Estimated by a model fitted to DFT

{"compound": "GaPO4(0001) on MgCl2(0001)", "method": "ML-predicted r2SCAN+rVV10", "W_sep [J/m^2]": 0.1}
{"compound": "Cr(110) on Ta3B2(111)", "method": "ML-predicted r2SCAN+rVV10", "W_sep [J/m^2]": 4.5}
{"compound": "DyH2(111) on BaMg2Bi2(0001)", "method": "ML-predicted r2SCAN+rVV10", "remark": "this method failed a lab check: work of separation", "W_sep [J/m^2]": 0.9}
{"compound": "Im-3m Cr(110) on P4/nmm AcOCl(001)", "method": "ML-predicted r2SCAN+rVV10", "remark": "this method failed a lab check: work of separation", "W_sep [J/m^2]": 0.7}
{"compound": "CoSi2(111) on BaMg2Sb2(0001)", "method": "ML-predicted r2SCAN+rVV10", "remark": "this method failed a lab check: work of separation", "W_sep [J/m^2]": 1.2}
{"compound": "V3B2(110) on TaB2(0001)", "method": "ML-predicted r2SCAN+rVV10", "W_sep [J/m^2]": 6.3}
{"compound": "NdCd(111) on MgI2(0001)", "method": "ML-predicted r2SCAN+rVV10", "remark": "this method failed a lab check: work of separation", "W_sep [J/m^2]": 0.4}
{"compound": "LaRh2(110) on monoclinic MoO2(100)", "method": "ML-predicted r2SCAN+rVV10", "W_sep [J/m^2]": 2.1}
{"compound": "TaN(11-20) (P-6m2) on Cs2ZrCl6(110)", "method": "ML-predicted r2SCAN+rVV10", "remark": "this method failed a lab check: work of separation", "W_sep [J/m^2]": 0.7}
{"compound": "Pm-3m VTc(110) on Pm-3m LaPd3(100)", "method": "ML-predicted r2SCAN+rVV10", "W_sep [J/m^2]": 4}
{"compound": "InGaO3(0001) on Sb2Te3(0001)", "method": "ML-predicted r2SCAN+rVV10", "W_sep [J/m^2]": 0.3}
{"compound": "Ti2C(100) on BaHfN2(001)", "method": "ML-predicted r2SCAN+rVV10", "remark": "this method failed a lab check: work of separation", "W_sep [J/m^2]": 1.5}
{"compound": "Co2MnSi(211) on ScBO3(10-14)", "method": "ML-predicted r2SCAN+rVV10", "remark": "this method failed a lab check: work of separation", "W_sep [J/m^2]": 1.1}
{"compound": "SrS(100) on CdSiAs2(101)", "method": "ML-predicted r2SCAN+rVV10", "W_sep [J/m^2]": 0.4}
{"compound": "F-43m NiMnSb(110) on R-3m CuGaO2(01-12)", "method": "ML-predicted r2SCAN+rVV10", "remark": "this method failed a lab check: work of separation", "W_sep [J/m^2]": 1.2}
{"compound": "SrHg(100) on InN(10-10)", "method": "ML-predicted r2SCAN+rVV10", "remark": "this method failed a lab check: work of separation", "W_sep [J/m^2]": 1.9}
{"compound": "Ca4Bi2O(001) on Sn2S3(001)", "method": "ML-predicted r2SCAN+rVV10", "W_sep [J/m^2]": 0.5}
{"compound": "YRh2(100) on LiPb(10-11)", "method": "ML-predicted r2SCAN+rVV10", "W_sep [J/m^2]": 2.2}
{"compound": "RbLuO2(10-14) on Gd2Sn2O7(110)", "method": "ML-predicted r2SCAN+rVV10", "W_sep [J/m^2]": 1.3}
{"compound": "HfRu(100) on AlTaO4(010)", "method": "ML-predicted r2SCAN+rVV10", "remark": "this method failed a lab check: work of separation", "W_sep [J/m^2]": 3}
{"compound": "TbMg(100) on Ta5N6(0001)", "method": "ML-predicted r2SCAN+rVV10", "W_sep [J/m^2]": 3}
{"compound": "Ni2In3(01-11) on PbBrF(001)", "method": "ML-predicted r2SCAN+rVV10", "remark": "this method failed a lab check: work of separation", "W_sep [J/m^2]": 0.3}
{"compound": "YB4(100) on PdSi(101)", "method": "ML-predicted r2SCAN+rVV10", "W_sep [J/m^2]": 2.5}
{"compound": "TaTe2(20-1) on Mo2B(101)", "method": "ML-predicted r2SCAN+rVV10", "W_sep [J/m^2]": 1.7}